Approximate values from a learned model (not first-principles results).

[ML-r²SCAN] V6Rh5Pd in Pm, Rh and V on each other's sites, charge: 0: formation energy of a close antisite pair = 0.55 eV